# Approximate values from a learned model for real and hypothetical materials

## CuGaP2Se6 (C2, No. 5)
ML-HSE06 hybrid DFT results
electronic permittivity: 8.1